Q: What does ML-r²SCAN+rVV10 give for the hexagonal Nb2AlC(0001)/monoclinic AlGa3N4(010) [wurtzite (11-20)] interface (remark: this method failed a lab check)?
A: The work of separation is 3.3 J/m².

Q: What does ML-DFT (r2SCAN) give for YZn on In2AsP(001)?
A: The interface energy is -1.5 J/m².

Task: estimate the ML model of a dielectric-dependent hybrid+SOC result for β-Al0.5In0.25Ga1.25O3/β-(AlxGa1−x)2O3 (x = 0.375) on a (010) β-Al0.5Ga1.5O3 substrate (remark: this method failed a lab check).
Answer: hole barrier from the first layer into the second 0.1 eV

Q: What does ML-r²SCAN+rVV10 with HSE06 band edges give for P4/nmm SrHBr(001) on R-3m GeSb2Te4(0001), fit 2?
A: The valence offset (film less substrate) is -2.3 eV.

Q: What does ML-hybrid DFT (HSE06) give for RbBiP2Te6 (P21)?
A: The predicted band gap is 1.5 eV.

Q: What does ML-r²SCAN+rVV10 with HSE06 band edges give for rhombohedral CaCN2(01-12) covered by trigonal Si3N4(10-10)?
A: The valence offset (film less substrate) is -0.1 eV.

Q: What does ML-hybrid DFT (HSE06) give for SnSi2Te6 (C2/c)?
A: The predicted band gap is 0.8 eV.

Q: What does ML-r²SCAN with hybrid band edges give for the a-Al0.8Si0.2O0.64N0.64/Si interface (remark: a learned potential made the glass; this method failed a lab check)?
A: The electron barrier is 1.3 eV.

Q: What does ML-DD-RSH-CAM give for Cs on S's site in Cs2Li3GaS4 (C2/c) (remark: further charges may be stable)?
A: The transition level above valence band (+1/0) is 3.8 eV.

Q: What does ML-DFT (r2SCAN) give for Li2SrBr4 (lithium strontium bromide) (I-42d)?
A: The mean electron mass is 0.4 m_e.

Task: estimate the ML-DFT (r2SCAN) result for LaCo4Ni2Ge (lanthanum cobalt nickel germanide) (P-3).
Answer: energy of formation -0.1 eV/atom

Q: What does ML-DFT (r2SCAN) give for AgKSb6O16 (Ibam)?
A: The energy of formation is -1.5 eV/atom.

Task: estimate the ML-DFT (r2SCAN) result for amorphous Ca73Si27 oxynitride with 10% N (remark: a learned potential made the glass).
Answer: static dielectric constant 12

Task: estimate the ML-DFT (r2SCAN) result for amorphous Hf66Zr15Y12Ti7 oxide (remark: a learned potential made the glass).
Answer: static dielectric constant 20

Task: estimate the ML-DFT (PBEsol) result for the (10-10) facet of LaFe3Si2 (lanthanum iron silicide) (P63/mmc).
Answer: work function 3.7 eV

Q: What does ML-HSE06+SOC give for In0.1875Al0.125Ga0.6875As0.75P0.25/In0.625Ga0.375As0.5P0.5 on a (001) GaAs substrate (remark: this method failed a lab check)?
A: The hole barrier from the first layer into the second is -0.1 eV.